ML-r2SCAN+SOC gives C2H4ONF (P-1) an E_g (r2SCAN+SOC) of 5.2 eV.